* NiSi64 (space group R-3m), Rh on Ni's site: an ML model of the study of a defect (r2SCAN, against HSE06's band edges) (remark: further charges may be stable) ΔE_f of the defect at midgap under optimal growth conditions for its formation 0.6 eV
* CaSiN2 (space group Pbca), C on N's site: an ML model of the study of a defect (r2SCAN, against HSE06's band edges) (remark: further charges may be stable) ΔE_f of the defect at midgap under optimal growth conditions for its formation 1.3 eV
* Cd2(SeO4)(OH)2 (space group C2/c), Co_Cd, in the growth that favours it most: ML-r2SCAN with HSE06 band edges (remark: further charges may be stable) formation energy (E_F = E_g/2) 0.2 eV
* BiTeO4 (space group C2), Cl_O, in the growth that favours it most: ML-r2SCAN with HSE06 band edges (remark: further charges may be stable) formation energy (E_F = E_g/2) 1.7 eV
* Cs2Bi8Se13 (space group P21/m), Se_i, in the growth that favours it most: ML-r2SCAN+rVV10 with HSE06 band edges (remark: further charges may be stable) formation energy (E_F = E_g/2) 0.9 eV
* BaSnO3 (space group Pm-3m), V_O, in the growth that favours it most: ML-r2SCAN with HSE06 band edges (remark: further charges may be stable) formation energy (E_F = E_g/2) -1.2 eV
* Ga2S3 (space group P61), Mg_Ga, in the growth that favours it most: ML-r2SCAN with HSE06 band edges (remark: further charges may be stable) formation energy (E_F = E_g/2) 0.5 eV
* K3RuO3 (space group Cmcm), Ru_i, in the growth that favours it most: ML-r2SCAN with HSE06 band edges (remark: further charges may be stable) formation energy (E_F = E_g/2) 3.3 eV
* KAlTeSe (space group C2/c), Al_Te, in the growth that favours it most: ML-r2SCAN+rVV10 with HSE06 band edges (remark: further charges may be stable) formation energy (E_F = E_g/2) 2.7 eV
* Ag2CdTiTe4 (space group I-42m), Cd_Ag, in the growth that favours it most: ML-r2SCAN+rVV10 with HSE06 band edges (remark: further charges may be stable) formation energy (E_F = E_g/2) 0.4 eV
* BiMgVO5 (space group P21/c), N on O's site, in the growth that favours it most: ML-r2SCAN with HSE06 band edges (remark: further charges may be stable) formation energy (E_F = E_g/2) 3.1 eV
* SrSn3S4 (space group Pm), Ni_i, in the growth that favours it most: ML-r2SCAN+rVV10 with HSE06 band edges (remark: further charges may be stable) formation energy (E_F = E_g/2) 1.2 eV
* BaSiF6 (space group R-3m), Tl_Si, in the growth that favours it most: ML-r2SCAN with HSE06 band edges (remark: further charges may be stable) formation energy (E_F = E_g/2) 0.0 eV
* La4Sc2O9 (space group P21/c), interstitial Sc, in the growth that favours it most: ML-r2SCAN with HSE06 band edges (remark: further charges may be stable) formation energy (E_F = E_g/2) -1.6 eV
* ordered Mg0.75Cd0.25Te (space group P-43m), Li_Mg, in the growth that favours it most: ML-r2SCAN+rVV10 with HSE06 band edges (remark: further charges may be stable) formation energy (E_F = E_g/2) 0.2 eV
* Cs2Zn3S4 (space group Ibam), Li_Zn: an ML model of the study of a defect (r2SCAN, against HSE06's band edges, with one trapped carrier's self-interaction removed) (remark: further charges may be stable) ΔE_f of the defect at midgap under optimal growth conditions for its formation -0.5 eV
* RuGe (space group P213), Al_Ge, in the growth that favours it most: ML-r2SCAN with HSE06 band edges (remark: further charges may be stable) formation energy (E_F = E_g/2) 0.2 eV
* Sr3(NdO3)P (space group P63/mmc), P on O's site, in the growth that favours it most: ML-r2SCAN with HSE06 band edges (remark: further charges may be stable) formation energy (E_F = E_g/2) 2.4 eV
* AgCuAl2S4 (space group I-42m), Sr_Ag, in the growth that favours it most: ML-r2SCAN with HSE06 band edges (remark: further charges may be stable) formation energy (E_F = E_g/2) 2.4 eV
* Al5P3S3 (space group Pmm2), Al_i, in the growth that favours it most: ML-r2SCAN+rVV10 with HSE06 band edges (remark: further charges may be stable) formation energy (E_F = E_g/2) 1.6 eV
* ordered In0.25Al0.75P (space group P-43m), Ti_Al, in the growth that favours it most: ML-r2SCAN with HSE06 band edges (remark: further charges may be stable) formation energy (E_F = E_g/2) 1.8 eV
* K2LiUSe4 (space group Cmc21), interstitial H: an ML model of the study of a defect (r2SCAN+rVV10, against HSE06's band edges) (remark: further charges may be stable) ΔE_f of the defect at midgap under optimal growth conditions for its formation 1.1 eV
* Cu2CdSiTe2Se2 (space group Fmm2), V_Cd, in the growth that favours it most: ML-r2SCAN+rVV10 with HSE06 band edges (remark: further charges may be stable) formation energy (E_F = E_g/2) 0.5 eV
* Ag3Sn2Si3P6 (space group I-43m), As on P's site, in the growth that favours it most: ML-r2SCAN with HSE06 band edges (remark: further charges may be stable) formation energy (E_F = E_g/2) 0.0 eV